Machine-learning estimates, not calculations

Calculations on the complex formed by substitutional I on the O site and vanadium at an interstitial site in m-zirconium oxide with estimated HSE06 (remark: shallow levels aren't counted) yield a transition level below conduction band (+4/+3) of 3.03 eV.

Calculations on an As–Sn defect pair (As(O)–Sn(Ti)) in anatase titania with ML-predicted HSE06 yield a binding energy (positive if they attract) (Fermi level at the host's own trapped hole's level) of 0.07 eV.

With ML-estimated r²SCAN, we obtain for Srᵢ diffusion in HfO₂ (hafnium dioxide) (space group Pca2₁) (polar orthorhombic, q=+2) a migration barrier of 2.02 eV.

Calculations on a C–Y defect pair (C(O)–Y(Sn)) in rutile stannic oxide (space group P4₂/mnm) with ML-HSE06 yield a binding energy (positive if they attract) (C_O(+6) + Y_Sn(-1) → C_O–Y_Sn(+5)) of 3.59 eV.

Calculations on C on Ga's site next to interstitial F in wurtzite GaN (space group P63mc) with ML-HSE06 yield a binding energy (positive if they attract) (C_Ga(+1) + F_i(-1) → C_Ga–F_i(0)) of 1.48 eV.

With ML-predicted HSE06, we obtain for a B–Hf defect pair (B(Mg)–Hf(Mg)) in rocksalt magnesia a binding energy (positive if they attract) (B_Mg(0) + Hf_Mg(+1) → B_Mg–Hf_Mg(+1)) of 1.43 eV.

Calculations on Se on O's site next to Ta on Al's site in alpha-Al2O3 (space group R-3c) with estimated HSE06 yield a binding energy (positive if they attract) (Se_O(0) + Ta_Al(-3) → Se_O–Ta_Al(-3)) of 0.99 eV.

Calculations on a Re–vacancy defect pair (Re(Zn)–V(Ga)) in InGaZnO₄ (indium gallium zinc oxide) (space group P2/m) (an ordered alloy) with ML-predicted HSE06 yield a binding energy (positive if they attract) (Re_Zn(+2) + v_Ga(0) → Re_Zn–v_Ga(+2)) of 2.63 eV.